Machine-learning estimates, not calculations

| Formula | Method | Remark | Work of separation [J/m²] |
|---|---|---|---|
| P63/mmc Mg(0001) on Fm-3m PbSe(110) | ML-predicted r2SCAN+rVV10 | this method failed a lab check: work of separation | 0.7 |
| P4/nmm Ta2Se(001) on P4/nmm SrHBr(001) | ML-predicted r2SCAN+rVV10 | this method failed a lab check: work of separation | 0.3 |
| MnO2(110) on a CuAlSe2(101) substrate | ML-predicted r2SCAN+rVV10 | - | 1.5 |
| IrF3(0001) on a SiO2(101) [I-42d] substrate | ML-predicted r2SCAN+rVV10 | - | 1.3 |
| Fd-3m LuRh2(100) on Cmcm ScGe(111) | ML-predicted r2SCAN+rVV10 | - | 3.2 |
| Y2C(10-14) on a NaF(100) substrate | ML-predicted r2SCAN+rVV10 | this method failed a lab check: work of separation | 0.5 |
| Fm-3m TaC(100) on P-3m1 BaMg2As2(10-11) | ML-predicted r2SCAN+rVV10 | this method failed a lab check: work of separation | 0.8 |
| Zr(0001) on a BaS(100) substrate | ML-predicted r2SCAN+rVV10 | this method failed a lab check: work of separation | 1.2 |
| Pm-3m LaSn3(100) on Pnma NiGe(011) | ML-predicted r2SCAN+rVV10 | - | 1.9 |
| VB(001) on a Cu(111) substrate | ML-predicted r2SCAN+rVV10 | - | 3.7 |
| C2/m Y2Si2O7(110) on R-3m SrNiF6(11-20) | ML-predicted r2SCAN+rVV10 | - | 1.2 |
| SiGe(110) on a SrTiO3(110) substrate | ML-predicted r2SCAN+rVV10 | - | 1.8 |
| Zr5Si3(10-10) on a RuO2(100) substrate | ML-predicted r2SCAN+rVV10 | - | 6 |
| NdTe(100) on a LaRu2(111) substrate | ML-predicted r2SCAN+rVV10 | - | 1.9 |
| Al(111) on a MnSb(10-11) substrate | ML-predicted r2SCAN+rVV10 | - | 1.8 |
| HfMo2(111) on a Li(100) substrate | ML-predicted r2SCAN+rVV10 | - | 2.5 |